These calculated values have been blurred a little, so none is exact.

Density functional theory with approximate r²SCAN puts the segregation energy from bulk GaP for F as an interstitial at the interface of GaP on Si(001) (1.69×10¹⁴ per cm²) at about -0.55 eV.
With exchange and correlation described by approximate HSE, the dopant segregation energy (interface minus Ge bulk) for bismuth substituted for germanium or silicon at the interface of Ge grown on Si(110) (1.59 × 10¹⁴ atoms per square centimeter) is about 0.07 eV.
In the case of Fe substituting for Al or Ga at the Al₀.₅Ga₀.₅As/GaAs(001) interface (1.56 × 10¹⁴ atoms per square centimeter), the segregation energy from bulk Al₀.₅Ga₀.₅As from approximate r²SCAN is about 0.0 eV.
Property: segregation energy from bulk GaAs; system: Mg in place of Al or Ga at the interface of Al0.5Ga0.5As on GaAs(001) (1.56×10¹⁴ per cm²); approximate r²SCAN value: 0.0 eV.
This section concerns magnesium substituted for germanium or silicon at the interface of Ge grown on Si(001) (1.69 × 10¹⁴ atoms per square centimeter), whose dopant segregation energy (interface minus Si bulk) in approximate r²SCAN is -0.97 eV.
What does approximate r²SCAN give for the segregation energy from bulk GaSb of Bi replacing Sb at the interface between InAs and the GaSb(001) substrate (1.33 × 10¹⁴ atoms per square centimeter)? about 0.0 eV.
Within the approximate r²SCAN approximation, the segregation energy from bulk GaAs for F as an interstitial at the interface of AlAs on GaAs(001) (1.56×10¹⁴ per cm²) takes the value about -0.77 eV.
As for Cl as an interstitial at the interface of Si0.5Ge0.5 on Si(001) (1.69×10¹⁴ per cm²) (remark: the alloy is an ordered stand-in), the segregation energy from bulk Si₀.₅Ge₀.₅ with approximate r²SCAN comes out at about -0.05 eV.
